Within ML-DD-RSH-CAM, a missing O atom in tetragonal Sr2MgO2Cl2 (I4/mmm, No. 139) (remark: further charges may be stable) is found to have a transition level above valence band (0/-1) of 6.69 eV. Within ML-r²SCAN, the rhombohedral Li7UO6 (3-1-21) surface (R3, No. 146) is found to have an ionization potential of 2.79 eV. Within ML-r²SCAN+rVV10, a-Ti50Si27B17N6 (2.866 g/cc) (remark: a learned potential made the glass) is found to have a Young's modulus of 228 GPa. amorphous 82.4SiO2–11.2Sc2O3–6.5La2O3 (mol%) was studied in ML-HSE (remark: a learned potential made the glass), where its predicted gap with tail states equals 5.75 eV.